Machine-learning estimates, not calculations

With ML-predicted r2SCAN+rVV10, we obtain for P-62m Pt2Ge(10-11) on P4132 Mo3Al2C(100) a work of separation of 3.8 J/m².
Calculations on Nowotny–Juza lithium zinc phosphide (110) grown on cubic copper niobium sulfide (110) with ML-predicted r2SCAN+rVV10 yield a work of separation of 1 J/m².
With ML-predicted r2SCAN+rVV10, we obtain for trigonal nickel ditelluride (0001) grown on cubic gallium phosphide (100) (remark: this method failed a lab check: work of separation) a work of separation of 0.4 J/m².
Calculations on hexagonal Nb₃S₄(11-20) grown on full-Heusler Co₂FeAl(111) with ML-predicted r2SCAN+rVV10 yield a work of separation of 2.2 J/m².
Calculations on face-centered cubic silver(110) grown on orthorhombic platinum silicide (101) with ML-predicted r2SCAN+rVV10 yield a work of separation of 2.4 J/m².
With ML-predicted r2SCAN+rVV10, we obtain for Fm-3m Co2FeAl(110) on P42/mnm Bi2MgO6(110) (remark: this method failed a lab check: work of separation) a work of separation of 4.9 J/m².
Calculations on hexagonal BaAg₅(0001) grown on cubic barium magnesium tungstate (111) with ML-predicted r2SCAN+rVV10 (remark: this method failed a lab check: work of separation) yield a work of separation of 1.6 J/m².
Calculations on trigonal silver subfluoride (10-10) grown on rhombohedral Ba₃Nb₂O₈(01-15) with ML-predicted r2SCAN+rVV10 (remark: this method failed a lab check: work of separation) yield a work of separation of 1 J/m².
With ML-predicted r2SCAN+rVV10, we obtain for trigonal Zr₅Te₆(10-10) grown on orthorhombic Cu₃AsS₄(010) (remark: this method failed a lab check: work of separation) a work of separation of 1 J/m².
With ML-predicted r2SCAN+rVV10, we obtain for I41/amd ZrSiO4(100) on P21/c Ag2SiS3(10-1) a work of separation of 0.3 J/m².
Calculations on face-centered cubic actinium(111) grown on rhombohedral Ti₈C₅(0001) with ML-predicted r2SCAN+rVV10 yield a work of separation of 3 J/m².
Calculations on cubic TiIr₃(100) grown on rhombohedral lanthanum aluminate (01-12) with ML-predicted r2SCAN+rVV10 (remark: this method failed a lab check: work of separation) yield a work of separation of 1.9 J/m².
Calculations on C2/c Ta2O5(100) on P-3m1 ZrSe2(0001) with ML-predicted r2SCAN+rVV10 yield a work of separation of 0.3 J/m².
With ML-predicted r2SCAN+rVV10, we obtain for cubic lanthanum tristannide (100) grown on orthorhombic Na₃AgO₂(001) (remark: this method failed a lab check: work of separation) a work of separation of 0.9 J/m².
Calculations on orthorhombic yttrium monosilicide (111) grown on rhombohedral potassium lanthanum sulfide (0001) with ML-predicted r2SCAN+rVV10 (remark: this method failed a lab check: work of separation) yield a work of separation of 0.2 J/m².
Calculations on tetragonal hafnium dihydride (101) grown on monoclinic HZO(001) [ferroelectric hafnia (100)] with ML-predicted r2SCAN+rVV10 (remark: this method failed a lab check: work of separation) yield a work of separation of 1.7 J/m².